Rough figures, taken from calculations and perturbed at random.

Entry for a bilayer with AlOCl on top of SnO (remark: this method failed a lab check: barrier for holes): approximate r2SCAN+rVV10 with HSE06 band edges hole barrier from the lower sheet into the upper = about 3.20 eV.
Here the hole barrier from the lower sheet into the upper for a bilayer with MoTeS on top of ZrSe$_2$ (remark: this method failed a lab check: barrier for holes) is given by approximate r2SCAN+rVV10 with HSE06 band edges as -0.25 eV.
Going by approximate r2SCAN+rVV10 with HSE06 band edges, the hole barrier from the lower sheet into the upper for InOCl on WSi2N4 (remark: this method failed a lab check: barrier for holes) should be 3.3 eV.
Checked the approximate r2SCAN+rVV10 with HSE06 band edges hole barrier from the lower sheet into the upper for a bilayer with MoSSe on top of ZrSeS (remark: this method failed a lab check: barrier for holes) and got -0.2 eV.
If you need the hole barrier from the lower sheet into the upper for a bilayer with PtS$_2$ on top of BiBrTe (remark: this method failed a lab check: barrier for holes), approximate r2SCAN+rVV10 with HSE06 band edges gives about 0.52 eV.
According to approximate r2SCAN+rVV10 with HSE06 band edges, the hole barrier from the lower sheet into the upper for a bilayer with WSeS on top of Sb$_2$Te$_3$ (remark: this method failed a lab check: barrier for holes) equals about 0.73 eV.
Note that the approximate r2SCAN+rVV10 with HSE06 band edges hole barrier from the lower sheet into the upper for PtSTe on MoTeS (remark: this method failed a lab check: barrier for holes) is -0.93 eV.
The approximate r2SCAN+rVV10 with HSE06 band edges prediction for the hole barrier from the lower sheet into the upper of a bilayer with PtSSe on top of HfSe$_2$ (remark: this method failed a lab check: barrier for holes) is about 0.39 eV.
For a system consisting of a bilayer with SnSb$_2$Te$_4$ on top of Bi$_2$Te$_2$S (remark: unreliable, as it has next to no gap; this method failed a lab check: barrier for holes), the approximate r2SCAN+rVV10 with HSE06 band edges hole barrier from the lower sheet into the upper is -0.71 eV.
In approximate r2SCAN+rVV10 with HSE06 band edges, the hole barrier from the lower sheet into the upper associated with a bilayer with PtTeS on top of PtTe$_2$ (remark: unreliable, as it has next to no gap; this method failed a lab check: barrier for holes) is about 1.0 eV.
The hole barrier from the lower sheet into the upper that approximate r2SCAN+rVV10 with HSE06 band edges assigns to a bilayer with PtO$_2$ on top of HfS$_3$ (remark: this method failed a lab check: barrier for holes) is 1.45 eV.
The hole barrier from the lower sheet into the upper for Mg(OH)2 on MoSi2N4 (remark: this method failed a lab check: barrier for holes), according to approximate r2SCAN+rVV10 with HSE06 band edges, is 0.28 eV.
With exchange and correlation described by approximate r2SCAN+rVV10 with HSE06 band edges, the hole barrier from the lower sheet into the upper for PtSeS on MoSe2 (remark: this method failed a lab check: barrier for holes) is 1.20 eV.
For a bilayer with MoS$_2$ on top of ZrS$_3$ (remark: this method failed a lab check: barrier for holes), approximate r2SCAN+rVV10 with HSE06 band edges gives the hole barrier from the lower sheet into the upper as -0.48 eV.
